Output of a DFT surrogate for possibly hypothetical materials (not first-principles results)

When glassy La0.42Zr0.28Y0.17Ta0.13O1.77 is calculated with ML-r2SCAN+rVV10 (remark: a learned potential made the glass), the Young's modulus is 101 GPa.

When glassy SiAlYOxNy (Si:Al:Y = 56:29:15, O:N = 48:52) is calculated with ML-r2SCAN+rVV10 (remark: a learned potential made the glass), the Young's modulus is 163 GPa.

When glassy Ge21Se70Te9 is calculated with ML-r2SCAN+rVV10 (remark: a learned potential made the glass), the Young's modulus is 13.7 GPa.

When amorphous SiO2-B2O3-Al2O3 (15.2 mol% B2O3 and 11.4 mol% Al2O3, balance SiO2) is calculated with ML-r2SCAN+rVV10 (remark: a learned potential made the glass), the Young's modulus is 59 GPa.

When glassy SiCaLaTaOxNy (Si:Ca:La:Ta = 46:24:23:7, O:N = 80:20) is calculated with ML-r2SCAN+rVV10 (remark: a learned potential made the glass), the Young's modulus is 87 GPa.

We ran ML-r2SCAN+rVV10 on glassy C51P49 (2.501 g/cm3) (remark: a learned potential made the glass) and found that its Young's modulus is 208 GPa.

When glassy Sb17Se70Te13 is calculated with ML-r2SCAN+rVV10 (remark: a learned potential made the glass), the Young's modulus is 16.8 GPa.

We ran ML-r2SCAN+rVV10 on glassy Ga0.89Si0.11O1.555 (remark: a learned potential made the glass) and found that its Young's modulus is 108 GPa.